# Estimates from a network trained on simulations for materials that may not exist

AgCd$_2$F$_6$ (C2/m) was studied in ML-DFT (r2SCAN), where its hole effective mass equals 3.20 m_0.

Within an ML model of a dielectric-dependent hybrid+SOC, the interface of SrHfO$_3$ with Sr$_{0.5}$Pb$_{0.5}$TiO$_3$, coherently strained to (001)-oriented PbTiO$_3$ (remark: this method failed a lab check) is found to have a conduction band discontinuity ΔE$_c$ (positive if higher in Sr$_{0.5}$Pb$_{0.5}$TiO$_3$) of -2.30 eV.

Within ML-r2SCAN with HSE06's shift, Ti$_{0.51}$B$_{0.28}$Ta$_{0.21}$O$_{0.749}$N$_{0.811}$ glass (remark: a learned potential made the glass; this method failed a lab check) is found to have an estimated Tauc bandgap E$_g$ of 3.07 eV.

Within ML-r2SCAN+rVV10 with HSE06 band edges, a Pr dopant on a Cu site in chalcopyrite CuAlTe₂ (remark: further charges may be stable; 4f levels left out) is found to have a (0/+) thermodynamic transition level above the valence band edge of 1.19 eV.

Ba$_2$ZnHfS$_5$ (Cmc2$_1$) was studied in ML-r2SCAN+rVV10, where its shear modulus of elasticity equals 27.9 GPa.

Within ML-DFT (r2SCAN), Y2HfSe5 (Pnma) is found to have a hole effective mass of 0.56 m_0.

Ba$_3$Ti$_2$O$_6$(O$_2$) (C2/m) was studied in ML-hybrid DFT (HSE06), where its estimated E$_{gap}$ equals 4.56 eV.

trigonal SnS$_2$(0001) deposited on TiO$_2$(100) [P4$_2$/mnm] was studied in ML-r2SCAN+rVV10 with HSE06 band edges, where its valence band discontinuity ΔE$_v$ (positive if higher in SnS$_2$) equals 1.09 eV.